formula, symmetry, method, result
YSc(AsO4)2, I-4m2, ML-r2SCAN, high-frequency dielectric constant ε∞ (r2SCAN) 3.64
Mg2FeVO6, R3, ML-HSE06, high-frequency relative permittivity 5.17